Calculated results with some random noise added

formula	system	method	transition level above valence band (+2/-1) [eV]
m-HfO$_{2}$	fluorine–carbon defect pair ($\mathrm{F_{O}}$–$\mathrm{C_{O}}$)	approximate hybrid DFT (HSE06)	2.9